GaAs0.3125Sb0.6875/In0.875Ga0.125As0.9375P0.0625 on In0.625Al0.375As(001) by ML-HSE06 + spin-orbit coupling (remark: this method failed a lab check) -> VBM of GaAs0.3125Sb0.6875 relative to In0.875Ga0.125As0.9375P0.0625 0.47 eV
orthorhombic YGe (010)/cubic gallium arsenide (110) interface by ML-r2SCAN+rVV10 with HSE06 band edges (remark: this method failed a lab check) -> electron Schottky barrier 0.89 eV
radium indium chromium sulfide (RaInCrS4) (Imma) by ML-r²SCAN -> E_form -1.29 eV atom⁻¹
Th2SOF4 (P4/mmm) by ML-r²SCAN -> E_form -3.92 eV atom⁻¹
cadmium aluminum telluride (CdAl2Te4) (I-4), As_{Te} by ML-r2SCAN+rVV10 with HSE06 band edges (remark: further charges may be stable) -> acceptor level (-/0) above Ev 0.66 eV
samarium iron phosphide (SmFeP) (P63/mmc) by ML-r²SCAN (remark: 4f levels left out) -> estimated band gap Eg 0.00 eV
amorphous Ta52Si48 oxide by ML-r2SCAN+rVV10 (remark: a learned potential made the glass) -> mass density 5.01 g/cm³
thorium zirconium niobium antimonide (Th2ZrNbSb2) (P-4m2), (110) slab by ML-r²SCAN -> r²SCAN ΔE_ads(S) -3.56 eV